Crystal	Functional	Remark	Result
amorphous La-Al-Ti-O (cation ratio La:Al:Ti = 44:42:14)	ML-r2SCAN+rVV10	a learned potential made the glass	elastic modulus 95 GPa
CuPd(110) on SnO(001) (litharge structure)	ML-r2SCAN+rVV10 with HSE06 band edges	-	electron barrier height -0.18 eV